Surrogate-model predictions for materials that may not exist:

[ML-DFT (r2SCAN)] monoclinic Mo2OPd (C2/m, No. 12): fraction of daylight transmitted by a 10-nm-thick film = 17 %
[ML-DFT (r2SCAN)] orthorhombic Cu3FeSe3Te2 (Imm2, No. 44): fraction of daylight transmitted by a 10-nm-thick film = 47 %
[ML-DFT (r2SCAN)] monoclinic Se12Ti19 (C2/m, No. 12): fraction of daylight transmitted by a 10-nm-thick film = 29 %
[ML-DFT (r2SCAN)] tetragonal PPt4Si3Sr2 (P-4m2, No. 115): fraction of daylight transmitted by a 10-nm-thick film = 37 %
[ML-r²SCAN+rVV10] hexagonal Ba6NiSb2 (P-62m, No. 189): fraction of daylight transmitted by a 10-nm-thick film = 44 %
[ML-DFT (r2SCAN)] tetragonal Al2Pd5Pt5Rh2Th2 (I4/mmm, No. 139): fraction of daylight transmitted by a 10-nm-thick film = 21 %
[ML-DFT (r2SCAN)] rhombohedral Cu3Sc2Si (R-3m, No. 166): fraction of daylight transmitted by a 10-nm-thick film = 33 %
[ML-DFT (r2SCAN)] monoclinic AgIn10Mg31SnZn9 (Cm, No. 8): fraction of daylight transmitted by a 10-nm-thick film = 15 %
[ML-DFT (r2SCAN)] tetragonal B2HoOs2 (I4/mmm, No. 139): fraction of daylight transmitted by a 10-nm-thick film = 34 %
[ML-DFT (r2SCAN)] rhombohedral AlHf2NNb (R-3m, No. 166): fraction of daylight transmitted by a 10-nm-thick film = 21 %
[ML-r²SCAN+rVV10] tetragonal MgNaOSb2 (P4/mmm, No. 123): fraction of daylight transmitted by a 10-nm-thick film = 51 %
[ML-DFT (r2SCAN)] cubic Ca2IrO6Zr (Fm-3m, No. 225): fraction of daylight transmitted by a 10-nm-thick film = 91 %
[ML-DFT (r2SCAN)] Tm2Ir4GeAs3 (P-4m2): fraction of daylight transmitted by a 10-nm-thick film = 30 %
[ML-DFT (r2SCAN)] Zr6Co4SiGe9 (Cmcm): fraction of daylight transmitted by a 10-nm-thick film = 23 %
[ML-DFT (r2SCAN)] triclinic AgCu7Ge8Ir16La8 (P1, No. 1): fraction of daylight transmitted by a 10-nm-thick film = 24 %
[ML-DFT (r2SCAN)] tetragonal SSiZr (P4/nmm, No. 129): fraction of daylight transmitted by a 10-nm-thick film = 30 %
[ML-DFT (r2SCAN)] Zr2Rh4In3 (P-3m1): fraction of daylight transmitted by a 10-nm-thick film = 25 %
[ML-DFT (r2SCAN)] tetragonal AgGa7Sr2 (P4mm, No. 99): fraction of daylight transmitted by a 10-nm-thick film = 18 %
[ML-DFT (r2SCAN)] hexagonal KTe2Ti (P63/mmc, No. 194): fraction of daylight transmitted by a 10-nm-thick film = 62 %
[ML-DFT (r2SCAN)] orthorhombic Ga2Mg3Rh (Immm, No. 71): fraction of daylight transmitted by a 10-nm-thick film = 32 %
[ML-DFT (r2SCAN)] W4MnCo6Si (R-3m): fraction of daylight transmitted by a 10-nm-thick film = 15 %
[ML-DFT (r2SCAN)] tetragonal HfMg2Sn (P4/mmm, No. 123): fraction of daylight transmitted by a 10-nm-thick film = 25 %
[ML-r²SCAN+rVV10] Ti3CGa3 (R-3): fraction of daylight transmitted by a 10-nm-thick film = 23 %
[ML-r²SCAN+rVV10] trigonal AlGa2Te2 (P-3m1, No. 164): fraction of daylight transmitted by a 10-nm-thick film = 44 %